Surrogate-model predictions

Crystal & Method & Remark & W$_{sep}$ [J/m2] \\
\hline
orthorhombic Y$_3$Ge$_4$(001)/fcc Ac(111) & ML-predicted r²SCAN+rVV10 & - & 1.91 \\
Pnma Cr3C2(100) on Cmc21 Sr2Nb2O7(010) & ML-predicted r²SCAN+rVV10 & this method failed a lab check: work of separation & 1.85 \\
monoclinic NbSe$_3$(001)/monoclinic Ta$_2$Se$_3$(10$\bar{1}$) & ML-predicted r²SCAN+rVV10 & - & 0.75 \\
Os(0001) on a NaCl(110) substrate & ML-predicted r²SCAN+rVV10 & this method failed a lab check: a work of adhesion's change between two substrates & 0.61 \\
B2 VTc(110)/monoclinic Pd$_7$Se$_2$(001) & ML-predicted r²SCAN+rVV10 & - & 3.76 \\
marcasite-type NiSb$_2$(010)/ferroelectric orthorhombic HfO$_2$(100) & ML-predicted r²SCAN+rVV10 & this method failed a lab check: work of separation & 0.43 \\
cubic Si(100)/tetragonal Tb$_2$O$_2$Te(101) & ML-predicted r²SCAN+rVV10 & - & 1.38 \\
fcc Co(111)/bcc W(100) & ML-predicted r²SCAN+rVV10 & - & 5.03 \\
α-Ti$_3$SiC$_2$(0001)/tetragonal NbTe$_4$(111) & ML-predicted r²SCAN+rVV10 & - & 3.01 \\
Cmcm SrSn(010) on P63mc CdS(10-10) & ML-predicted r²SCAN+rVV10 & this method failed a lab check: work of separation & 0.82 \\
trigonal CaCd$_2$As$_2$(0001)/trigonal CaCd$_2$P$_2$(10$\bar{1}$1) & ML-predicted r²SCAN+rVV10 & - & 0.93 \\
hexagonal Zr$_5$Si$_3$(0001)/hexagonal Nb$_2$GaC(0001) & ML-predicted r²SCAN+rVV10 & - & 4.4 \\
hexagonal Zr(10$\bar{1}$1)/tetragonal Ta$_5$Si$_3$(101) & ML-predicted r²SCAN+rVV10 & - & 4.31 \\
pyrite-type PdSb$_2$(100)/cubic BaS(100) & ML-predicted r²SCAN+rVV10 & this method failed a lab check: work of separation & 0.51 \\
cubic Nb$_3$Pt(110)/hexagonal Mg(10$\bar{1}$0) & ML-predicted r²SCAN+rVV10 & - & 3.07 \\
P6/mmm TaB2(0001) on C2/m TaSb2(10-1) & ML-predicted r²SCAN+rVV10 & - & 2.7 \\
1T-PtTe$_2$(0001)/rhombohedral Al$_4$C$_3$(0001) & ML-predicted r²SCAN+rVV10 & this method failed a lab check: work of separation & 0.46 \\
P6422 TaSi2(0001) on P-3m1 SrMg2N2(0001) & ML-predicted r²SCAN+rVV10 & this method failed a lab check: work of separation & 1.74 \\
hexagonal BaAg$_5$(0001)/cubic SrMg(111) & ML-predicted r²SCAN+rVV10 & - & 1.87 \\
α-Ga(001)/rhombohedral Pt$_3$Te$_4$(0001) & ML-predicted r²SCAN+rVV10 & - & 0.65 \\
cubic ThN(100)/fcc Al(110) & ML-predicted r²SCAN+rVV10 & - & 1.82 \\
1T'-MoTe$_2$(001)/hexagonal Mo$_2$GaC(10$\bar{1}$0) & ML-predicted r²SCAN+rVV10 & - & 0.83 \\
hexagonal TaSi$_2$(0001)/C40 NbGe$_2$(0001) & ML-predicted r²SCAN+rVV10 & - & 4.8 \\
trigonal BaMg$_2$P$_2$(10$\bar{1}$1)/cubic CsF(100) & ML-predicted r²SCAN+rVV10 & - & 0.65 \\